Estimates from a network trained on simulations (not first-principles results):

## Sr6N2Te3 (#139)
ML-r2SCAN+rVV10 results
predicted minimum direct band gap with spin-orbit coupling: 1.05 eV

## RuTeS (P21/c)
ML-r²SCAN results
predicted minimum direct band gap with spin-orbit coupling: 1.05 eV

## CaAuScTe3 (Pnma)
ML-HSE06 results
predicted minimum direct band gap with spin-orbit coupling: 0.73 eV

## RbHfO(VO4) (C2/c)
ML-r²SCAN results
predicted minimum direct band gap with spin-orbit coupling: 3.13 eV

## Bi2InPaO7 (#4)
ML-r²SCAN results
predicted minimum direct band gap with spin-orbit coupling: 2.82 eV

## CaNb2O4 (Pbcm)
ML-GW (G₀W₀@r2SCAN) results
predicted minimum direct band gap with spin-orbit coupling: 2.36 eV

## CaSbGaO5 (#15)
ML-HSE06 results
predicted minimum direct band gap with spin-orbit coupling: 4.41 eV

## ordered LiTlTe0.5S1.5 (#5)
ML-r²SCAN results
predicted minimum direct band gap with spin-orbit coupling: 1.26 eV

## Sr3CuPtO6 (R-3c)
ML-r²SCAN results
predicted minimum direct band gap with spin-orbit coupling: 1.16 eV

## Ca5PoSe4 (#87)
ML-r2SCAN+rVV10 results
predicted minimum direct band gap with spin-orbit coupling: 2.24 eV

## ordered AgI0.8Cl0.2 (#160)
ML-r2SCAN+rVV10 results
predicted minimum direct band gap with spin-orbit coupling: 1.20 eV

## ordered Rb0.6K0.4I (#166)
ML-HSE06 results
predicted minimum direct band gap with spin-orbit coupling: 4.57 eV

## LiScPtSi (#216)
ML-r²SCAN results
predicted minimum direct band gap with spin-orbit coupling: 1.68 eV

## MgAl2Se4 (#7)
ML-HSE06 results
predicted minimum direct band gap with spin-orbit coupling: 3.24 eV

## Cs2GeBr2Cl2 (#139)
ML-HSE06 results
predicted minimum direct band gap with spin-orbit coupling: 2.04 eV

## RbNa3PbC2O7 (#14)
ML-HSE06 results
predicted minimum direct band gap with spin-orbit coupling: 4.59 eV

## La2Hf3Pb3O15 (#44)
ML-HSE06 results
predicted minimum direct band gap with spin-orbit coupling: 2.48 eV

## K2LaReN4 (#82)
ML-HSE06 results
predicted minimum direct band gap with spin-orbit coupling: 3.01 eV

## Cs2YAcS4 (P2/m)
ML-r2SCAN+rVV10 results
predicted minimum direct band gap with spin-orbit coupling: 2.55 eV

## K2H2Po (#15)
ML-r2SCAN+rVV10 results
predicted minimum direct band gap with spin-orbit coupling: 2.82 eV

## Mn2Te3O8 (C2/c)
ML-GW (G₀W₀@r2SCAN) results
predicted minimum direct band gap with spin-orbit coupling: 4.13 eV

## Sc2PuS5 (#63)
ML-r²SCAN results
predicted minimum direct band gap with spin-orbit coupling: 0.62 eV

## Tl2AsBr5 (#5)
ML-r2SCAN+rVV10 results
predicted minimum direct band gap with spin-orbit coupling: 2.15 eV

## Cs2AgFeF6 (#225)
ML-r²SCAN results
predicted minimum direct band gap with spin-orbit coupling: 1.87 eV